Learned estimates of DFT results for known or invented materials.

NdZrTe2S in Cmmm by ML-PBEsol => room-temperature resistivity 66 μΩ cm
Sc4Ir7Sn6 in Im-3m, No. 229 by ML-PBEsol => room-temperature resistivity 63 μΩ cm
Ca3ScMn3Al3Ge3 in P-62m, No. 189 by ML-r2SCAN => room-temperature resistivity 89 μΩ cm
C4Al3 in P6/mmm, No. 191 by ML-PBEsol + SOC => room-temperature resistivity 13 μΩ cm
U2Sc3Te6 in C2/m by ML-r2SCAN => room-temperature resistivity 93 μΩ cm
Cu2FeO4 in Fd-3m, No. 227 by ML-PBEsol => room-temperature resistivity 63 μΩ cm
ZrTe in P4/nmm by ML-r2SCAN => room-temperature resistivity 92 μΩ cm
Al2Ni27Ge3Pt6 in P3m1 by ML-r2SCAN => room-temperature resistivity 20 μΩ cm
Si3VO2 in Immm, No. 71 by ML-r2SCAN => room-temperature resistivity 37 μΩ cm
NaCr3C3N6 in P2 by ML-r2SCAN => room-temperature resistivity 76 μΩ cm
Nb2In2C in P63/mmc, No. 194 by ML-r2SCAN => room-temperature resistivity 20 μΩ cm
Mg6TiIn5Bi2 in P4/nmm, No. 129 by ML-r2SCAN => room-temperature resistivity 28 μΩ cm
Ag2GaS3 in Imm2, No. 44 by ML-r2SCAN => room-temperature resistivity 83 μΩ cm
CrAl3 in C2/m, No. 12 by ML-PBEsol + SOC => room-temperature resistivity 53 μΩ cm
Zr2NbNiB5 in P3m1, No. 156 by ML-PBEsol => room-temperature resistivity 21 μΩ cm
L12 VRh3 by ML-r2SCAN => room-temperature resistivity 10 μΩ cm